formula; theory; remark; result
KTa0.25Sb0.75O3/PbHfO3 interface, (001) orientation, at the in-plane lattice constant of BaTiO3; an ML model of a dielectric-dependent hybrid + spin-orbit coupling; this method failed a lab check; conduction band lineup (PbHfO3 measured from KTa0.25Sb0.75O3) 1.49 eV
YScO3/PbTiO3 interface, (001) orientation, at the in-plane lattice constant of Ba0.5Sr0.5TiO3; an ML model of a dielectric-dependent hybrid + spin-orbit coupling; this method failed a lab check; conduction band lineup (PbTiO3 measured from YScO3) -3.18 eV
AgTaO3/LaSc0.25Lu0.75O3 interface, (001) orientation, at the in-plane lattice constant of Ba0.5Ca0.5TiO3; an ML model of a dielectric-dependent hybrid + spin-orbit coupling; this method failed a lab check; conduction band lineup (LaSc0.25Lu0.75O3 measured from AgTaO3) 3.10 eV
KNb0.25Sb0.75O3/KTaO3 interface, (001) orientation, at the in-plane lattice constant of YInO3; an ML model of a dielectric-dependent hybrid + spin-orbit coupling; this method failed a lab check; conduction band lineup (KTaO3 measured from KNb0.25Sb0.75O3) 1.03 eV
PbHf0.75Sn0.25O3/PbTiO3 interface, (001) orientation, at the in-plane lattice constant of Ba0.5Sr0.5HfO3; an ML model of a dielectric-dependent hybrid + spin-orbit coupling; this method failed a lab check; conduction band lineup (PbTiO3 measured from PbHf0.75Sn0.25O3) -0.80 eV
NaTaO3/NaSbO3 interface, (001) orientation, at the in-plane lattice constant of BaTiO3; an ML model of a dielectric-dependent hybrid + spin-orbit coupling; this method failed a lab check; conduction band lineup (NaSbO3 measured from NaTaO3) -1.69 eV
β-Al0.5In0.25Ga1.25O3/β-AlIn0.5Ga0.5O3 interface, (−201) orientation, at the in-plane lattice constant of β-Ga2O3; an ML model of a dielectric-dependent hybrid + spin-orbit coupling; this method failed a lab check; conduction band lineup (β-AlIn0.5Ga0.5O3 measured from β-Al0.5In0.25Ga1.25O3) 0.03 eV
Ba0.5Sr0.5ZrO3/Sr0.5Pb0.5Hf0.75Ti0.25O3 interface, (001) orientation, at the in-plane lattice constant of SrTiO3; an ML model of a dielectric-dependent hybrid + spin-orbit coupling; this method failed a lab check; conduction band lineup (Sr0.5Pb0.5Hf0.75Ti0.25O3 measured from Ba0.5Sr0.5ZrO3) -0.71 eV
KNbO3/PbZrO3 interface, (001) orientation, at the in-plane lattice constant of Sr0.5Pb0.5Sn0.5Ti0.5O3; an ML model of a dielectric-dependent hybrid + spin-orbit coupling; this method failed a lab check; conduction band lineup (PbZrO3 measured from KNbO3) 1.27 eV
AgNbO3/LaGa0.5Sc0.5O3 interface, (001) orientation, at the in-plane lattice constant of KNb0.5Sb0.5O3; an ML model of a dielectric-dependent hybrid + spin-orbit coupling; this method failed a lab check; conduction band lineup (LaGa0.5Sc0.5O3 measured from AgNbO3) 3.43 eV
BiAl0.75Lu0.25O3/K0.5Ag0.5NbO3 interface, (001) orientation, at the in-plane lattice constant of KNbO3; an ML model of a dielectric-dependent hybrid + spin-orbit coupling; this method failed a lab check; conduction band lineup (K0.5Ag0.5NbO3 measured from BiAl0.75Lu0.25O3) -0.55 eV
β-Al0.25In0.25Ga1.5O3/β-Al0.5Ga1.5O3 interface, (001) orientation, at the in-plane lattice constant of β-Al0.5Ga1.5O3; an ML model of a dielectric-dependent hybrid + spin-orbit coupling; this method failed a lab check; conduction band lineup (β-Al0.5Ga1.5O3 measured from β-Al0.25In0.25Ga1.5O3) 0.42 eV
PbTiO3/AgNbO3 on NdGaO3(001); an ML model of a dielectric-dependent hybrid + spin-orbit coupling; this method failed a lab check; conduction band lineup (AgNbO3 measured from PbTiO3) -0.52 eV
β-Al0.25Ga1.75O3/β-Ga2O3 interface, (001) orientation, at the in-plane lattice constant of β-AlIn0.5Ga0.5O3; an ML model of a dielectric-dependent hybrid + spin-orbit coupling; this method failed a lab check; conduction band lineup (β-Ga2O3 measured from β-Al0.25Ga1.75O3) -0.18 eV
β-In0.25Ga1.75O3/β-Al1.25In0.5Ga0.25O3 interface, (010) orientation, at the in-plane lattice constant of β-In0.25Ga1.75O3; an ML model of a dielectric-dependent hybrid + spin-orbit coupling; this method failed a lab check; conduction band lineup (β-Al1.25In0.5Ga0.25O3 measured from β-In0.25Ga1.75O3) 0.65 eV
LaScO3/KNb0.75Sb0.25O3 interface, (001) orientation, at the in-plane lattice constant of BiGa0.75In0.25O3; an ML model of a dielectric-dependent hybrid + spin-orbit coupling; this method failed a lab check; conduction band lineup (KNb0.75Sb0.25O3 measured from LaScO3) -3.27 eV
Ba0.5Pb0.5TiO3/LaAl0.75Lu0.25O3 interface, (001) orientation, at the in-plane lattice constant of KTaO3; an ML model of a dielectric-dependent hybrid + spin-orbit coupling; this method failed a lab check; conduction band lineup (LaAl0.75Lu0.25O3 measured from Ba0.5Pb0.5TiO3) 2.86 eV
CaSnO3/Y0.5Bi0.5GaO3 interface, (001) orientation, at the in-plane lattice constant of KSbO3; an ML model of a dielectric-dependent hybrid + spin-orbit coupling; this method failed a lab check; conduction band lineup (Y0.5Bi0.5GaO3 measured from CaSnO3) 0.91 eV
LaInO3/BaSnO3 on SrTiO3(001); an ML model of a dielectric-dependent hybrid + spin-orbit coupling; this method failed a lab check; conduction band lineup (BaSnO3 measured from LaInO3) -2.19 eV
PbHfO3/BaSn0.5Ge0.5O3 interface, (001) orientation, at the in-plane lattice constant of LaScO3; an ML model of a dielectric-dependent hybrid + spin-orbit coupling; this method failed a lab check; conduction band lineup (BaSn0.5Ge0.5O3 measured from PbHfO3) -2.39 eV
β-In0.5Ga1.5O3/β-Al0.5In0.5GaO3 interface, (010) orientation, at the in-plane lattice constant of β-Al1.25Ga0.75O3; an ML model of a dielectric-dependent hybrid + spin-orbit coupling; this method failed a lab check; conduction band lineup (β-Al0.5In0.5GaO3 measured from β-In0.5Ga1.5O3) 0.41 eV
PbSn0.5Ti0.5O3/BaSnO3 interface, (001) orientation, at the in-plane lattice constant of LaScO3; an ML model of a dielectric-dependent hybrid + spin-orbit coupling; this method failed a lab check; conduction band lineup (BaSnO3 measured from PbSn0.5Ti0.5O3) -0.98 eV
PbHf0.75Sn0.25O3/PbHfO3 interface, (001) orientation, at the in-plane lattice constant of SrSnO3; an ML model of a dielectric-dependent hybrid + spin-orbit coupling; this method failed a lab check; conduction band lineup (PbHfO3 measured from PbHf0.75Sn0.25O3) 0.16 eV
β-AlGaO3/β-Al1.5Ga0.5O3 interface, (010) orientation, at the in-plane lattice constant of β-Ga2O3; an ML model of a dielectric-dependent hybrid + spin-orbit coupling; this method failed a lab check; conduction band lineup (β-Al1.5Ga0.5O3 measured from β-AlGaO3) 0.38 eV
Ba0.5Sr0.5HfO3/LaScO3 on LaScO3(001); an ML model of a dielectric-dependent hybrid + spin-orbit coupling; this method failed a lab check; conduction band lineup (LaScO3 measured from Ba0.5Sr0.5HfO3) 0.65 eV
SrSn0.5Ti0.5O3/SrSnO3 interface, (001) orientation, at the in-plane lattice constant of KNbO3; an ML model of a dielectric-dependent hybrid + spin-orbit coupling; this method failed a lab check; conduction band lineup (SrSnO3 measured from SrSn0.5Ti0.5O3) -1.10 eV
KNbO3/Ba0.5Pb0.5TiO3 interface, (001) orientation, at the in-plane lattice constant of SrTiO3; an ML model of a dielectric-dependent hybrid + spin-orbit coupling; this method failed a lab check; conduction band lineup (Ba0.5Pb0.5TiO3 measured from KNbO3) 0.52 eV
β-Al1.5In0.25Ga0.25O3/β-AlIn0.25Ga0.75O3 interface, (001) orientation, at the in-plane lattice constant of β-Ga2O3; an ML model of a dielectric-dependent hybrid + spin-orbit coupling; this method failed a lab check; conduction band lineup (β-AlIn0.25Ga0.75O3 measured from β-Al1.5In0.25Ga0.25O3) -0.33 eV
CaHfO3/AgTaO3 interface, (001) orientation, at the in-plane lattice constant of K0.5Ag0.5Ta0.75Sb0.25O3; an ML model of a dielectric-dependent hybrid + spin-orbit coupling; this method failed a lab check; conduction band lineup (AgTaO3 measured from CaHfO3) -2.46 eV
β-Al0.75In0.5Ga0.75O3/β-AlIn0.25Ga0.75O3 on β-AlIn0.5Ga0.5O3(010); an ML model of a dielectric-dependent hybrid + spin-orbit coupling; this method failed a lab check; conduction band lineup (β-AlIn0.25Ga0.75O3 measured from β-Al0.75In0.5Ga0.75O3) 0.61 eV
PbSnO3/AgTaO3 on SrSnO3(001); an ML model of a dielectric-dependent hybrid + spin-orbit coupling; this method failed a lab check; conduction band lineup (AgTaO3 measured from PbSnO3) 0.21 eV
SrSn0.5Ti0.5O3/Sr0.5Pb0.5Zr0.25Sn0.75O3 interface, (001) orientation, at the in-plane lattice constant of Sr0.5Pb0.5Zr0.25Sn0.75O3; an ML model of a dielectric-dependent hybrid + spin-orbit coupling; this method failed a lab check; conduction band lineup (Sr0.5Pb0.5Zr0.25Sn0.75O3 measured from SrSn0.5Ti0.5O3) 0.08 eV